formula  symmetry  case  method  remark  result
Ac2SeS2  No. 164  evaluated at temperature T = 300 K  ML-r²SCAN+rVV10  -  lattice thermal conductivity κ_l in the absence of isotopic disorder 4.1 W/m-K
Ba3SbTePd22  R3m  -  ML-r2SCAN meta-GGA  -  unscreened plasma frequency 2.19 eV
Ta(110) in contact with FeB-type TiSi(110)  -  -  ML-r²SCAN+rVV10  this method failed a lab check  ideal work of separation 3.85 J m⁻²
ZnAlSbTe  Pmn21  -  ML-HSE06 hybrid DFT  -  ε_s 10.6
In0.3125Al0.6875As0.3125Sb0.6875/In0.1875Al0.8125As0.125Sb0.875 interface grown on InP(001)  -  -  ML-HSE06 + SOC  this method failed a lab check  VBO (In0.3125Al0.6875As0.3125Sb0.6875 − In0.1875Al0.8125As0.125Sb0.875) -0.05 eV
Bi2SnCs5P  No. 14  -  ML-HSE06 hybrid DFT  -  predicted bandgap energy 0.87 eV
ordered BeSiSb1.5P0.5  No. 5  Be_Si, defect formation energy minimized over growth conditions  ML-r²SCAN with HSE06 band edges  further charges may be stable  formation energy for E_F in the middle of the band gap 0.55 eV
C18H22MgO14  P-1  temperature: 300  ML-r2SCAN meta-GGA  -  κ_L (avg., isotopically pure, 300 K, r2SCAN-BTE) 1.77 W/m-K
BiSc0.75Al0.25O3/AgTaO3 interface grown on KTaO3(001)  -  -  an ML model of a dielectric-dependent hybrid + SOC  this method failed a lab check  CBO (AgTaO3 − BiAl0.25Sc0.75O3) -0.31 eV
beta-NaFeO2-type SnMgN2  -  Sn_i  ML-HSE06 hybrid DFT  further charges may be stable  (1+/0) CTL above the VBM 2.26 eV
Sn6(PO4)4·H2O  No. 9  -  ML-r²SCAN+U  -  m_h 4.2 m_0
LaGa22Cu7Si2Rh3  No. 10  -  ML-r2SCAN meta-GGA  -  unscreened plasma frequency 3.91 eV